Y4Rh3Ga16 (P4/mmm, No. 123) by ML-r²SCAN -> plasma frequency 3.00 eV